# Values estimated by a neural network for real and hypothetical materials

1. hexagonal Hf(0001) contact on cubic ZnS(110), coincidence cell 3: ML-r2SCAN+rVV10 with HSE06 band edges (remark: this method failed a lab check) Schottky barrier Φ_n 0.78 eV
2. (001) orthorhombic K1 Sb1 Si1 surface (Pnma): ML-r2SCAN ionization potential (IP) 3.70 eV
3. tetragonal Pd1 Ru1 Si1 (P4/nmm): ML-HSE06 estimated bandgap energy 0.00 eV
4. triclinic B4 K1 O10 Tl3 Zn2 (P-1): ML-HSE06 high-frequency relative permittivity 3.21
5. La3IrPt2C3 (P-62m): ML-HSE06 estimated bandgap energy 0.00 eV
6. a-SiO₂/(U,Tc)O_x/a-HfO₂ (U:Tc = 75:25 in the interlayer): ML-r2SCAN (remark: a learned potential made the glass; this method failed a lab check; the HfO2 is largely crystalline) threshold voltage shift -0.268 V
7. tetragonal Au4 Rh5 (I4/mmm): ML-r2SCAN modulus of rigidity 60 GPa
8. (110) cubic O7 Pt2 Sm2 surface (Fd-3m): ML-r2SCAN (remark: 4f levels left out) ionization potential (IP) 4.39 eV
9. orthorhombic Hf1 O2 (Pca2₁), F at the O position, under the most favorable growth conditions for the defect: ML-r2SCAN with HSE06 band edges (remark: further charges may be stable) defect formation energy E^f for a mid-gap Fermi level -1.41 eV
10. orthorhombic CrB(111) covered by zinc-blende AlSb(110): ML-r2SCAN+rVV10 (remark: this method failed a lab check) W_sep 1.80 J m-2
11. LaNiPb3 (Cmmm), (010) surface: an ML model of the study of adsorption in HSE06+D4 (starting from r2SCAN's structures) H adsorption energy (HSE06+D4) -0.28 eV
12. (01-1) triclinic C₃₀H₃₀N₆O₄ surface (P-1), from the bulk band edges: ML-r2SCAN ionization potential (IP) 5.36 eV